Machine-learning estimates for real and hypothetical materials

- Ir(111) on AlF3(01−12) (rhombohedral trifluoride structure): ML-r2SCAN+rVV10 with HSE06 band edges barrier height Φ_Bn 2.41 eV
- bismuth(0001)/zinc tungstate (010) interface: ML-r2SCAN+rVV10 with HSE06 band edges barrier height Φ_Bn 0.69 eV
- strontium(001)/strontium fluoride (110) interface: ML-r2SCAN+rVV10 with HSE06 band edges barrier height Φ_Bn 1.27 eV
- molybdenum(110)/lithium aluminate (100) interface: ML-r2SCAN+rVV10 with HSE06 band edges barrier height Φ_Bn 2.17 eV
- titanium nitride (001)/lanthanum scandate (100) interface: ML-r2SCAN+rVV10 with HSE06 band edges barrier height Φ_Bn 1.63 eV
- cobalt aluminide (110)/lanthanum oxyorthosilicate (1̄01) interface: ML-r2SCAN+rVV10 with HSE06 band edges barrier height Φ_Bn 2.70 eV
- titanium nitride (001)/tungsten trioxide (001) interface: ML-r2SCAN+rVV10 with HSE06 band edges barrier height Φ_Bn 0.10 eV
- palladium(001)/lanthanum indate (001) interface: ML-r2SCAN+rVV10 with HSE06 band edges barrier height Φ_Bn 2.07 eV